Crystal & Symmetry & Case & Functional & Remark & Transition level above valence band (0/-1) [eV] \\
\hline
Na2KIn3F12 & R-3m & F vacancy & ML-r2SCAN with HSE06 band edges & further charges may be stable & 5.58 \\
BaMg2P2 & P-3m1 & Li on Ba's site & ML-DFT-HSE06 & further charges may be stable & 0.07 \\